Neural-network predictions for known or invented materials (not calculations):

We ran ML-r2SCAN shifted to the HSE06 gap on Li2MgSe2SiTe2 (#1) and found that its static electronic birefringence is 0.06. We ran ML-r2SCAN+rVV10 shifted to the HSE06 gap on Sb2Sr4Te (#122) and found that its static electronic birefringence is 0.03.